Approximate values: calculated results with some random noise added.

Method: approximate DFT-r2SCAN; property: migration barrier in the (1 0 0) plane; structure: interstitial palladium (Pd_i) diffusion in HfO2 (P21/c, monoclinic, q = 0); value: about 3.08 eV.
Using approximate DFT-HSE06, we find that the highest saddle-point energy for solute jumps for vacancy-mediated tellurium diffusion on the arsenic sublattice in GaAs (q = -2) is 3.09 eV.
With exchange and correlation described by approximate dielectric-dependent hybrid + SOC, the band offset CBM(second layer) − CBM(first layer) for the Ag0.5K0.5TaO3/Bi0.5La0.5GaO3 heterojunction, coherently strained to (001)-oriented K0.5Ag0.5TaO3 (remark: this method failed a lab check: barrier for electrons) is 1.31 eV.
For Ba0.5Sr0.5Hf0.25Sn0.75O3/SrSn0.75Ti0.25O3 on SrSn0.75Ti0.25O3(001), approximate dielectric-dependent hybrid + SOC gives the band offset VBM(first layer) − VBM(second layer) as about -0.2 eV.
The approximate HSE06 + SOC band offset CBM(second layer) − CBM(first layer) for ZnS0.0625Te0.9375/MgSe on CdSe(001) is -0.11 eV.
Approximate r2SCAN+rVV10 puts the work per unit area to separate the interface into two free surfaces for the orthorhombic TiGe2(111)/hexagonal AlN(10-10) interface (remark: this method failed a lab check: work of separation) at about 2.0 J/m^2.
Property: work per unit area to separate the interface into two free surfaces; system: the cubic TmMg(100)/hexagonal MoN(10-10) interface; approximate r2SCAN+rVV10 value: 3.7 J/m^2.
